Estimated by a model fitted to DFT

the cubic TbZn (110)/tetragonal NbAs (103) interface was studied in ML-r2SCAN+rVV10, where its work per unit area to separate the interface into two free surfaces equals 2.5 J m⁻².
Within ML-r2SCAN+rVV10, the cubic LuMg (111)/cubic PrCd (111) interface is found to have a work per unit area to separate the interface into two free surfaces of 2.4 J m⁻².
Within ML-r2SCAN+rVV10, the cubic Nb₃Sn (111)/cubic MgPd (100) interface is found to have a work per unit area to separate the interface into two free surfaces of 3.5 J m⁻².
Within ML-r2SCAN+rVV10, V (110)/antifluorite-structured Na₂O (111) (remark: this method failed a lab check: a work of adhesion's change between two substrates) is found to have a reversible work per unit area to separate the interface into two free surfaces of 0.4 J m⁻².
the cubic VN (100)/cubic CoSi (100) interface was studied in ML-r2SCAN+rVV10, where its work per unit area to separate the interface into two free surfaces equals 1.9 J m⁻².
Within ML-r2SCAN+rVV10, the hexagonal Ti₂AlC (0001)/tetragonal YSi₂ (001) interface is found to have a work per unit area to separate the interface into two free surfaces of 3.7 J m⁻².
Within ML-r2SCAN+rVV10, the cubic Cu (100)/orthorhombic PbO (100) interface (remark: this method failed a lab check: work of separation) is found to have a work per unit area to separate the interface into two free surfaces of 0.8 J m⁻².
Within ML-r2SCAN+rVV10, the trigonal CaZn₂P₂ (0001)/tetragonal Cu₂S (102) interface is found to have a work per unit area to separate the interface into two free surfaces of 1 J m⁻².
the cubic Co₂MnGa (110)/hexagonal LaCu₂ (101̄1) interface was studied in ML-r2SCAN+rVV10, where its work per unit area to separate the interface into two free surfaces equals 2.9 J m⁻².
Within ML-r2SCAN+rVV10, the cubic RuAl (100)/hexagonal YB₂ (101̄1) interface is found to have a work per unit area to separate the interface into two free surfaces of 5 J m⁻².
the monoclinic NbAs₂ (001)/monoclinic V₂O₅ (001) interface was studied in ML-r2SCAN+rVV10 (remark: this method failed a lab check: work of separation), where its work per unit area to separate the interface into two free surfaces equals 2.1 J m⁻².
Within ML-r2SCAN+rVV10, the monoclinic Pt₆Si₅ (001)/tetragonal Pt₂Si (101) interface is found to have a work per unit area to separate the interface into two free surfaces of 2.8 J m⁻².